{"formula": "C2/m BiSe2(100) on Pm-3m Ca3BiN(110)", "xc": "ML-r2SCAN+rVV10 with HSE06 band edges", "valence-band offset (film minus the substrate) [eV]": -1.17}